Output of a DFT surrogate for real and hypothetical materials

Task: estimate the ML-r²SCAN with HSE06's shift result for amorphous Hf–Ta–Y–Ti–O (12.5 at.% Hf, 9.5 at.% Ta, 6.6 at.% Y, 4.3 at.% Ti and 67.2 at.% O) (remark: a learned potential made the glass; this method failed a lab check).
Answer: predicted Tauc band gap 4.5 eV

Task: estimate the ML-r²SCAN with HSE06's shift result for amorphous Te90Sb10 oxide (remark: a learned potential made the glass; this method failed a lab check).
Answer: predicted Tauc band gap 3.5 eV

Q: What does ML-r²SCAN with HSE06's shift give for amorphous Si61K30Na7Li2 oxide (remark: a learned potential made the glass; this method failed a lab check)?
A: The predicted Tauc band gap is 5.8 eV.

Q: What does ML-r²SCAN with HSE06's shift give for amorphous Si83La11Ta6 oxynitride with 37% N (remark: a learned potential made the glass; this method failed a lab check)?
A: The predicted Tauc band gap is 4.4 eV.

Task: estimate the ML-r²SCAN with HSE06's shift result for amorphous Hf–Zr–Al–O–N (24 at.% Hf, 10.5 at.% Zr, 1.8 at.% Al, 47.8 at.% O and 15.9 at.% N) (remark: a learned potential made the glass; this method failed a lab check).
Answer: predicted Tauc band gap 3.7 eV

Task: estimate the ML-r²SCAN with HSE06's shift result for amorphous Hf–Ti–O (29.7 at.% Hf, 3.7 at.% Ti and 66.7 at.% O) (remark: a learned potential made the glass; this method failed a lab check).
Answer: predicted Tauc band gap 4.4 eV

Q: What does ML-r²SCAN with HSE06's shift give for amorphous Si–Al–O–N (35.5 at.% Si, 2.3 at.% Al, 38 at.% O and 24.3 at.% N) (remark: a learned potential made the glass; this method failed a lab check)?
A: The predicted Tauc band gap is 5.4 eV.

Q: What does ML-r²SCAN with HSE06's shift give for amorphous Ti72Ta14Mn14 oxide (remark: a learned potential made the glass; this method failed a lab check)?
A: The predicted Tauc band gap is 4.0 eV.